# Approximate values from a learned model for known or invented materials

We ran ML-r2SCAN meta-GGA on the (01-12) surface of BaGeO3 (space group R-3c) and found that its ionization potential is 4.76 eV. We ran ML-r2SCAN meta-GGA on the (110) face of triclinic Na3Ti2B5Pt3O18 (space group P-1) and found that its ionization potential is 5.52 eV. We ran ML-r2SCAN meta-GGA on the (100) face of monoclinic TlNdW2O8 (space group C2/c) (remark: 4f levels left out) and found that its ionization potential is 6.14 eV. We ran ML-r2SCAN+rVV10 on the (201) face of triclinic LiTl(IO3)4 (space group P-1) and found that its ionization potential is 7.23 eV. When the (001) surface of LaCe2In3Se6 (space group P-1) is calculated with ML-r2SCAN+rVV10, the ionization potential is 4.46 eV. When the (01-12) face of rhombohedral BaAc2GeSe2 (space group R3c) is calculated with ML-r2SCAN+rVV10, the ionization potential is 3.14 eV. When the (010) face of orthorhombic Li4HfV6Cu2S16 (space group Amm2) is calculated with ML-r2SCAN meta-GGA, the ionization potential is 5.31 eV. We ran ML-r2SCAN meta-GGA on the (111) face of cubic AgRb2InF6 (space group Fm-3m) and found that its ionization potential is 5.07 eV. When the (010) face of monoclinic LiCaYMg3N4 (space group Pc) is calculated with ML-r2SCAN+U, the ionization potential is 3.45 eV. When the (11-1) face of triclinic Zr7IrO16 (space group P1) is calculated with ML-r2SCAN meta-GGA, the ionization potential is 5.64 eV. When the (010) face of monoclinic AgCuZnSnS4 (space group Pc) is calculated with ML-r2SCAN meta-GGA, the ionization potential is 5.43 eV. We ran ML-r2SCAN+rVV10 on the (010) face of monoclinic YHf3W2MoS12 (space group P21/m) and found that its ionization potential is 4.71 eV. We ran ML-r2SCAN meta-GGA on the (001) face of tetragonal Be5CN2 (space group I-4m2) and found that its ionization potential is 3.83 eV. We ran ML-r2SCAN meta-GGA on the (100) face of monoclinic YCr2ScO6 (space group P21) and found that its ionization potential is 4.46 eV. When the (0001) surface of AsP2N3Cl2 (space group R32) is calculated with ML-r2SCAN meta-GGA, the ionization potential is 6.92 eV. We ran ML-r2SCAN meta-GGA on the (001) face of tetragonal Ca5Si2N6 (space group P43212) and found that its ionization potential is 2.32 eV. When the (001) face of monoclinic NaLu2AgO4 (space group P2/m) is calculated with ML-r2SCAN+rVV10, the ionization potential is 3.65 eV. We ran ML-r2SCAN+U on the (100) surface of CaMnHfO5 (space group C2/c) and found that its ionization potential is 6.15 eV. When the (100) face of orthorhombic PbTm2Se4 (space group Pnma) is calculated with ML-r2SCAN meta-GGA (remark: 4f levels left out), the ionization potential is 5.26 eV. When the (120) face of orthorhombic Mg2OS (space group Pna21) is calculated with ML-r2SCAN meta-GGA, the ionization potential is 5.55 eV. We ran ML-r2SCAN+rVV10 on the (102) face of tetragonal ordered ZnTe0.25S0.75 (space group I-42m) and found that its ionization potential is 6.01 eV. We ran ML-r2SCAN meta-GGA on the (110) surface of SrSc2O4 (space group C2/c) and found that its ionization potential is 4.87 eV. When the (010) surface of Fe2SnGeN4 (space group Pmn21) is calculated with ML-r2SCAN meta-GGA, the ionization potential is 4.39 eV. We ran ML-r2SCAN+rVV10 on the (100) face of monoclinic In2SnSe4 (space group C2/m) and found that its ionization potential is 4.82 eV.